The numbers that follow are not calculations or measurements: all are machine-learned estimates of what the specified method would give. Some random noise has been added.

For a system consisting of a film of Mo(110) on Si-terminated FeSi-type CoSi(111) with 4.0 atoms/nm² of C at the interface (remark: this method has passed no lab check, and failed one on pairs that react), the ML-r²SCAN+rVV10 relaxed separation energy per unit area is 4.4 J m-2.
Note that the ML-r2SCAN relaxed separation energy per unit area for Tl(0001) on molybdenum disilicide-type MoSi₂(101) with 1.11 ML of F between them (remark: not checked against measurements) is about 0.3 J m-2.
Going by ML-r2SCAN, the relaxed work of separation for the interface between Bi(0001) and Ta-terminated aluminium diboride-type TaB₂(0001) containing F at an areal density of 9.7 nm^-2 (remark: not checked against measurements) should be about 0.3 J m-2.
Here the work of separation (relaxed, with the impurity staying on whichever surface gives the lower energy) for Ru(0001) on O-terminated delafossite-type PdCoO₂(0001) with a sheet density of 6.3e14 S atoms per cm² where the two meet (remark: not checked against measurements) is given by ML-r2SCAN as about 0.2 J m-2.
System: TiN(001) on rock salt-type MgO(110) with 9.4 O atoms per square nanometre between them (remark: this method failed a lab check: a work of adhesion's change between two substrates); functional: ML-r²SCAN+rVV10; work of separation: about 0.8 J m-2.
ML-r²SCAN+rVV10 | Pb(111) deposited over C at a dose of 1.3e15 cm^-2 on rutile-type MgF₂(110) (remark: this method failed a lab check: a work of adhesion's change between two substrates) | work of adhesion (energy per area to part the interface into relaxed surfaces, leaving the impurity where the energy is lower) | 0.3 J m-2
We consider Pt(001) deposited over 0.94 ML of S on HfO₂(1̄11) (baddeleyite type) (remark: this method failed a lab check: a work of adhesion's change between two substrates), for which the ML-r²SCAN+rVV10 relaxed work of separation is 0.5 J m-2.
In the case of Al-terminated γ-LiAlO2-type LiAlO₂(101) covered first with B at a dose of 6.0e14 cm^-2 and then with Pd(111) (remark: not checked against measurements), the relaxed separation work (lower of the values for leaving the impurity on the film or on the substrate) from ML-r2SCAN is 0.9 J m-2.
